Machine-learning estimates, not calculations

Task: estimate the ML-r²SCAN result for N interstitial migration in rhombohedral lanthanum aluminate (q = +1).
Answer: migration barrier 1.9 eV